{"compound": "Zn3Co2MoC4O15", "space_group": "P-1", "method": "ML-r2SCAN+U", "K_0 [GPa]": 130}
{"compound": "Li6Tl3SiSn3Ir2", "space_group": "Pmm2", "method": "ML-DFT (r2SCAN)", "K_0 [GPa]": 54}